Estimated by a model fitted to DFT

estimated r²SCAN+rVV10 run on PdCoO2 (01-12) (R-3m) on lithium sulfide (110) (Fm-3m) (remark: this method failed a lab check: work of separation) finished: work of separation W_sep = 0.93 J/m2
estimated r²SCAN+rVV10 run on SrTl (110) (Pm-3m) on scandium trialuminide (111) (Pm-3m) finished: work of separation W_sep = 1.54 J/m2